Estimates, from a fitted model

# ML-estimated hardness H [GPa]; ML-estimated thermal conductivity κ [W/(m K)]
Cs1 Se1 Tl1 = 0.55 0.463
Cu5 Ge3 = 5.3 45.3
Nb0.04Ta0.96C0.93 = 17.3 51
Ge1 Zn2 = 3.63 21.4
Dy3 K1 P2 S10 = 2.87 1.05
Nb1 Sc1 V1 = 2.88 15.6
PrNb4Se8 = 4.16 1.46
MnGeCu2 = 2.87 23.5
Ga1 Mo1 Zr2 = 6.6 14.6
Pt2 Tl11 = 0.62 16.3
Er$_{2.19}$Ca$_{2.81}$Ge$_{4}$ [Pnma, no. 62] = 4.06 6.3
Ag$_{0.03}$Bi$_{1.02}$Sn$_{0.0004}$Pd$_{0.96}$S$_{0.02}$Pt$_{0.0196}$Se$_{0.94}$ [P2$_{1}$3, no. 198] = 2.88 7.8
Ta0.58W0.42C = 16.0 29.4
Ti0.24Nb0.76C = 28.1 45.9
Cu5S8 = 2.37 13.2
Ir6Y23 [Fm-3m] = 2.34 1.26
Al0.74Ga3.26Bi2O9 = 7.1 2.93
B3 Mn2 = 19.0 32.0
Rb9 Tb1 Te6 = 0.54 0.69
ZnCu1.74Ag0.26GeS4 = 3.78 2.03
B1 Se1 Zr2 = 9.2 20.0
Sm$_{0.17}$Si$_{2}$Mg$_{2.83}$ = 5.1 4.14
CeNi$_{2.4}$Co$_{0.6}$ = 4.81 2.77
TlSe0.92N0.08 [I4/mcm] = 0.65 0.382